Estimates for ideal, clean interfaces

At the surrogate r²SCAN+rVV10 level, hexagonal Hf5Si3 (10-10) on orthorhombic OsAs2 (010) (remark: this method failed a lab check: work of separation) shows a separation work of 3.28 J m-2. According to surrogate r²SCAN+rVV10, Pm-3m ZrIr3(111) on Pm-3m FeNi3(111) has a separation work of 4.47 J m-2. According to surrogate r²SCAN+rVV10, Tl(0001) on SrMoO4(112) (scheelite structure) (remark: this method failed a lab check: a work of adhesion's change between two substrates) has an ideal work of separation (W_sep) of 0.47 J m-2. At the surrogate r²SCAN+rVV10 level, Cmcm NiB(110) on C2/m HgCdO2(11-1) (remark: this method failed a lab check: work of separation) shows a separation work of 1.56 J m-2.